Crystal & Theory & Remark & Young's modulus [GPa] \\
\hline
amorphous Y3B7 & ML-r2SCAN & a learned potential made the glass; the modulus is about 15% above a fully relaxed glass's & 139 \\
amorphous Si–Al–O–N (38.7 at.% Si, 1.2 at.% Al, 22.3 at.% O and 37.9 at.% N) & ML-r²SCAN+rVV10 & a learned potential made the glass & 194 \\
amorphous SbSe (atomic ratio Sb:Se = 61:39) & ML-r²SCAN+rVV10 & a learned potential made the glass & 25.3 \\
amorphous MgAsSe (atomic ratio Mg:As:Se = 12:9:79) & ML-r²SCAN+rVV10 & a learned potential made the glass & 16.6 \\
amorphous B19.5Nb10.1Ti5.2O65.1 & ML-r²SCAN+rVV10 & a learned potential made the glass & 56 \\
amorphous LuNH (atomic ratio Lu:N:H = 44:27:29, ρ = 2.098 g/cm³) & ML-r²SCAN+rVV10 & a learned potential made the glass & 105 \\
amorphous Zn–Si–O–N (26.9 at.% Zn, 18.7 at.% Si, 34.2 at.% O and 20.1 at.% N) & ML-r²SCAN+rVV10 & a learned potential made the glass & 113 \\
amorphous Ge36As13Se51 & ML-r²SCAN+rVV10 & a learned potential made the glass & 24.3 \\
amorphous CuSiB (atomic ratio Cu:Si:B = 11:82:7, ρ = 2.268 g/cm³) & ML-r²SCAN+rVV10 & a learned potential made the glass & 113 \\
amorphous Mo58Co42 & ML-r2SCAN & a learned potential made the glass; the modulus is about 15% above a fully relaxed glass's & 170 \\
amorphous Si21.1Zn9.6P5O64.3 & ML-r²SCAN+rVV10 & a learned potential made the glass & 58 \\
amorphous MgGeSe (atomic ratio Mg:Ge:Se = 71:22:7) & ML-r²SCAN+rVV10 & a learned potential made the glass & 51.2 \\
amorphous AsSbTe (atomic ratio As:Sb:Te = 22:38:40) & ML-r²SCAN+rVV10 & a learned potential made the glass & 23.6 \\
amorphous Ta27.3Lu1.7O70.9 & ML-r²SCAN+rVV10 & a learned potential made the glass & 91 \\
amorphous LaTaB (atomic ratio La:Ta:B = 63:30:7) & ML-r2SCAN & a learned potential made the glass; the modulus is about 15% above a fully relaxed glass's & 36.6 \\
amorphous Al–B–O–N (32.7 at.% Al, 12.7 at.% B, 27.9 at.% O and 26.8 at.% N) & ML-r²SCAN+rVV10 & a learned potential made the glass & 175 \\
amorphous SiN1.564 (ρ = 2.624 g/cm³) & ML-r²SCAN+rVV10 & a learned potential made the glass & 209 \\
Zr$_{0.58}$Ni$_{0.22}$N$_{0.13}$Cu$_{0.07}$ glass & ML-r2SCAN & a learned potential made the glass; the modulus is about 15% above a fully relaxed glass's & 99 \\
amorphous GeSbTeSe (atomic ratio Ge:Sb:Te:Se = 23:24:41:12) & ML-r²SCAN+rVV10 & a learned potential made the glass & 23.5 \\
amorphous Sn18Si8.7Al8O65.3 & ML-r²SCAN+rVV10 & a learned potential made the glass & 111 \\
amorphous AsTeS (atomic ratio As:Te:S = 47:16:37) & ML-r²SCAN+rVV10 & a learned potential made the glass & 17.1 \\
amorphous Hf–Ti–Al–O–N (14.1 at.% Hf, 12.6 at.% Ti, 12.6 at.% Al, 37.7 at.% O and 23.1 at.% N) & ML-r²SCAN+rVV10 & a learned potential made the glass & 162 \\
amorphous NiSiP (atomic ratio Ni:Si:P = 53:22:25) & ML-r2SCAN & a learned potential made the glass; the modulus is about 15% above a fully relaxed glass's & 135 \\
amorphous C:H (77 at.% C and 23 at.% H, ρ = 2.351 g/cm³) & ML-r²SCAN+rVV10 & a learned potential made the glass & 308 \\
amorphous Si16.3Hf14Ti3O66.7 & ML-r²SCAN+rVV10 & a learned potential made the glass & 88 \\
amorphous Zn16.9In13.2Hf11.1O58.8 & ML-r²SCAN+rVV10 & a learned potential made the glass & 110 \\
amorphous Hf24.7Si4.3Zr4.3O66.7 & ML-r²SCAN+rVV10 & a learned potential made the glass & 137 \\
amorphous Zr17.7Al11.1Mg9.6O61.6 & ML-r²SCAN+rVV10 & a learned potential made the glass & 138 \\
amorphous Al52Hf26Ti22 oxide & ML-r²SCAN+rVV10 & a learned potential made the glass & 149 \\
amorphous Al53Ga29Zr14Ti4 oxide & ML-r²SCAN+rVV10 & a learned potential made the glass & 138 \\
amorphous W15.3Zr8.2Si4.8O71.8 & ML-r²SCAN+rVV10 & a learned potential made the glass & 49.5 \\
amorphous Zr15.7Si9.7Hf8O66.7 & ML-r²SCAN+rVV10 & a learned potential made the glass & 113 \\